- WIr3/BP(001): ML-r²SCAN interfacial energy 1.76 J/m^2
- InBi/Ga2AsSb(001): ML-r²SCAN interfacial energy 0.36 J/m^2
- TiP/H-terminated diamond(001): ML-r²SCAN interfacial energy 2.06 J/m^2
- YH2/InGaAs2(001): ML-r²SCAN interfacial energy -0.56 J/m^2
- Mg2La/ZnTe(001): ML-r²SCAN interfacial energy -1.33 J/m^2
- TiOs/BAs(001): ML-r²SCAN interfacial energy 1.42 J/m^2
- Sc on AlSb(110): ML-r²SCAN interfacial energy -1.15 J/m^2
- AuSb2/Si(001): ML-r²SCAN interfacial energy 0.70 J/m^2
- La3Sn7/Cd2SeTe(001): ML-r²SCAN interfacial energy -0.65 J/m^2
- V2B3 on GaN(0001): ML-r²SCAN interfacial energy 2.25 J/m^2
- Cr3Ga on GaP(110): ML-r²SCAN interfacial energy 1.51 J/m^2
- RuO2/Ge(001): ML-r²SCAN interfacial energy -1.24 J/m^2
- TiRe/Si(110), with Sb segregation: ML-r²SCAN interfacial energy 0.35 J/m^2
- WN/SiGe(001): ML-r²SCAN interfacial energy -1.33 J/m^2
- AgZn/O-terminated diamond(001): ML-r²SCAN interfacial energy -1.95 J/m^2
- Sc5Si3/Si(001): ML-r²SCAN interfacial energy 0.85 J/m^2
- Mg2Er/InGaP2(001): ML-r²SCAN interfacial energy -1.35 J/m^2
- PdSn4/InGaAs2(110): ML-r²SCAN interfacial energy 0.54 J/m^2
- YIr/H-terminated diamond(110): ML-r²SCAN interfacial energy 0.29 J/m^2
- LaRh2/Si(001): ML-r²SCAN interfacial energy -0.88 J/m^2
- Ti3Rh5/β-Ga2O3(100): ML-r²SCAN interfacial energy -0.42 J/m^2
- MoP/AlGaN2(0001): ML-r²SCAN interfacial energy 1.35 J/m^2
- CoAl/AlSb(110): ML-r²SCAN interfacial energy 1.27 J/m^2
- Ti2N on InP(110): ML-r²SCAN interfacial energy 0.69 J/m^2